Q: What does ML-DFT-r2SCAN give for Zr2TiCo3 (space group P-1)?
A: The interband ε2 (1.25 eV) is 35.0.

Task: estimate the ML-DFT-r2SCAN result for RhRuMnY (space group P4mm, no. 99).
Answer: interband ε2 (1.25 eV) 31.0